Estimated by a model fitted to DFT

NbN (10-12) [P-6m2]/CaCrO$_4$ (101) [I4$_1$/amd]
functional: ML-estimated r²SCAN+rVV10
remark: this method failed a lab check: work of separation
work of separation (WoS): 3.46 J/m^2

KCl (110) [Fm-3m]/BaZnOS (110) [Cmcm]
functional: ML-estimated r²SCAN+rVV10
work of separation (WoS): 0.66 J/m^2